Surrogate-model predictions for materials that may not exist (not simulated directly):

ML-r2SCAN+rVV10 run on Rb3InSb2 (Ibam), (010) surface finished: surface formation energy = 0.2 J/m²